Estimated by a model fitted to DFT

According to ML-r2SCAN, the Mo_C-V_C pair carrying total charge -1 in SiC (3C) has an energy barrier for diffusion (excluding formation) of 4.66 eV.